{"compound": "La3PdGa5O14", "space_group": "P321", "method": "ML-r2SCAN meta-GGA", "energy separation ΔE to the next valence band [eV]": 0.01}
{"compound": "Ir6Sn5Bi intermetallic", "space_group": "P31m", "method": "ML-r2SCAN meta-GGA", "density of states at the Fermi level [per eV per atom]": 0.39}